Estimated by a model fitted to DFT

Q: What does ML-HSE06 give for Ga replacing an O atom paired with Mg replacing a Ga atom in β-Ga2O3 (remark: shallow levels aren't counted)?
A: The ε(+4/+2) − E_V is 2.12 eV.